Output of a DFT surrogate for possibly hypothetical materials (not first-principles results):

ML ZrNCl on a NiSi$_{2}$(110) electrode
functional: ML-r2SCAN+rVV10 with HSE06 band edges
remark: this method failed a lab check
φ$_{Bn}$: 0.3 eV

Hf$_{4}$NbPo$_{2}$ (I4/mmm), (001)-oriented surface
functional: ML-r2SCAN+D4
specific surface energy: 0.2 J m-2

PtSn$_{4}$ (Ccce)
functional: ML-r2SCAN+rVV10
B$_{0}$: 78 GPa

Be2Cr (I4/mcm)
functional: ML-DFT (r2SCAN)
predicted electronic band gap: 0.0 eV

Cu$_{3}$Au(111)/Sc$_{2}$O$_{3}$(110) stack
functional: ML-r2SCAN+rVV10
remark: this method failed a lab check
interfacial cleavage energy: 1.0 J m-2

trigonal SrSb$_{2}$O$_{6}$(11$\bar{2}$0)/rhombohedral Al$_{4}$C$_{3}$(0001) interface
functional: ML-r2SCAN+rVV10 with HSE06 band edges
valence band offset ΔE$_{v}$ (positive if lower in the substrate): -3.4 eV

gallium tantalate (GaTaO$_{4}$) (C2/m), Ta interstitial (Ta$_\text{i}$)
functional: ML-r2SCAN with HSE06 band edges
remark: further charges may be stable
(0/+) defect level above the top of the valence band: 4.5 eV

amorphous Zr66Si34 oxide
functional: ML-r2SCAN with HSE06's shift
remark: a learned potential made the glass; this method failed a lab check
predicted Tauc-plot optical bandgap: 5.4 eV

ZnSnTeO$_{6}$ (P$\bar{3}$1c)
functional: ML-DFT (r2SCAN)
formation energy per atom: -1.4 eV per atom

bilayer CrF4
functional: ML-r2SCAN+rVV10
remark: this method failed a lab check
reversible work of separation per unit interface area: 0.27 J m-2

Sc$_{3}$TaO$_{7}$ (Cmcm)
functional: ML-DFT (r2SCAN)
static dielectric constant: 54

Hf1 O3 Rb1 Tl1 (Cmcm, orthorhombic)
functional: ML-DFT (r2SCAN)
hole effective mass m$_{h}$*: 1.4 m₀

BaMgPF (P4/nmm), P on F's site
functional: ML-r2SCAN with HSE06 band edges
remark: further charges may be stable
(0/+) defect level above the top of the valence band: 0.9 eV

CoIn2 on InGaAs2(001)
functional: ML-DFT (r2SCAN)
γ$_{int}$: 0.6 J m-2

BL CuTe$_{2}$I
functional: ML-r2SCAN+rVV10
remark: this method failed a lab check
reversible work of separation per unit interface area: 0.30 J m-2

Ti$_{5}$Co$_{8}$Rh$_{2}$In$_{5}$ (I4/m)
functional: ML-DFT (r2SCAN)
formation energy per atom: -0.3 eV per atom

Cu$_{2}$MoO$_{4}$ (Fddd), interstitial S (S$_\text{i}$), in the growth that favours it most
functional: ML-r2SCAN with HSE06 band edges
remark: further charges may be stable
formation energy with the Fermi level at midgap: 2.8 eV

Sc$_{5}$Al$_{8}$ (C2/m)
functional: ML-r2SCAN+rVV10
formation energy per atom: -0.5 eV per atom

BiCu$_{2}$VTe$_{4}$ (Ama2)
functional: ML-DD-RSH-CAM with spin-orbit coupling
predicted electronic band gap: 0.8 eV

Sr$_{5}$As$_{2}$S$_{2}$ (Pmc2$_{1}$), (110)-oriented surface
functional: ML-DFT (r2SCAN)
specific surface energy: 0.7 J m-2

amorphous Si–La–Ti–O (23.1 at.% Si, 6.9 at.% La, 4.5 at.% Ti and 65.5 at.% O)
functional: ML-r2SCAN+rVV10
remark: a learned potential made the glass
ρ: 3.4 g/cm^3

In$_{3}$GaO$_{6}$ (Ia$\bar{3}$), interstitial H (H$_\text{i}$)
functional: ML-hybrid DFT (HSE06)
remark: further charges may be stable
(0/+) defect level above the top of the valence band: 2.7 eV

MnPd6RuAu6 (P3m1)
functional: ML-DFT (r2SCAN)
plasma frequency: 4.4 eV

K$_{2}$SrBr$_{4}$ (Pbam)
functional: ML-hybrid DFT (HSE06)
predicted electronic band gap: 5.5 eV

c-BN(110)/Er$_{3}$Si$_{5}$ interface
functional: ML-r2SCAN with HSE06 band edges
remark: this method failed a lab check; 4f levels left out
φ$_{Bn}$: 2.6 eV

orthorhombic InPO$_{4}$(011)/hexagonal GaS(0001) interface
functional: ML-r2SCAN+rVV10 with HSE06 band edges
valence band offset ΔE$_{v}$ (positive if lower in the substrate): -2.5 eV

ScCu$_{2}$Si$_{3}$ (C2/m)
functional: ML-DFT (r2SCAN)
predicted electronic band gap: 0.0 eV

amorphous GeAsTeSe (atomic ratio Ge:As:Te:Se = 25:23:31:21)
functional: ML-hybrid DFT (HSE06)
remark: a learned potential made the glass
predicted energy gap excluding band tails: 1.5 eV

Ti$_{4}$GaSn (P$\bar{6}$m2), (11$\bar{2}$0)-oriented surface
functional: ML-RPBE
DFT (RPBE) adsorption energy for H*: -1.1 eV

amorphous HfTeSe (atomic ratio Hf:Te:Se = 29:51:20)
functional: ML-r2SCAN with HSE06's shift
remark: a learned potential made the glass; this method failed a lab check
predicted Tauc-plot optical bandgap: 1.4 eV

Ba$_{2}$Sr$_{6}$In$_{2}$Sb$_{4}$P (P$\bar{3}$m1)
functional: ML-DFT (r2SCAN)
remark: without LO-TO splitting
highest-frequency Γ mode without LO–TO splitting: 231 1/cm

amorphous WSiBC (atomic ratio W:Si:B:C = 34:10:51:5, ρ = 1.583 g/cm³)
functional: ML-r2SCAN+rVV10
remark: a learned potential made the glass
ΔE$_{f}$: 0.2 eV per atom